Rough figures, taken from calculations and perturbed at random.

With the approximate HSE06 with spin–orbit coupling functional, the conduction-band edge of In0.8125Ga0.1875As0.1875P0.8125 above that of In0.5625Al0.4375As for In0.5625Al0.4375As/In0.8125Ga0.1875As0.1875P0.8125 on InP(110) works out to about -0.45 eV.
For an In0.4375Ga0.5625P/In0.3125Ga0.6875As0.625P0.375 heterostructure on a (001) GaAs substrate, approximate HSE06 with spin–orbit coupling gives the conduction-band edge of In0.3125Ga0.6875As0.625P0.375 above that of In0.4375Ga0.5625P as about -0.3 eV.
This section concerns a Hg0.125Mg0.875Se/CdS0.5Se0.5 heterostructure on a (001) Hg0.125Mg0.875Se substrate, whose conduction-band edge of CdS0.5Se0.5 above that of Hg0.125Mg0.875Se in approximate HSE06 with spin–orbit coupling is about -0.54 eV.
Question: For a GaAs0.0625P0.375Sb0.5625/InP heterostructure on a (110) InP substrate, what is the conduction-band edge of InP above that of GaAs0.0625P0.375Sb0.5625 in approximate HSE06 with spin–orbit coupling? Answer: about -0.13 eV.
With exchange and correlation described by approximate HSE06 with spin–orbit coupling, the conduction-band edge of In0.625Ga0.375As0.5Sb0.5 above that of GaSb for a GaSb/In0.625Ga0.375As0.5Sb0.5 heterostructure on a (001) GaSb substrate is about -0.4 eV.
For an In0.375Ga0.625As/In0.875Ga0.125As heterostructure on a (001) InP substrate, approximate HSE06 with spin–orbit coupling gives the conduction-band edge of In0.875Ga0.125As above that of In0.375Ga0.625As as about 0.0 eV.
For an InAs0.9375P0.0625/GaSb heterostructure on a (001) InAs substrate, the approximate HSE06 with spin–orbit coupling conduction-band edge of GaSb above that of InAs0.9375P0.0625 is about 0.87 eV.
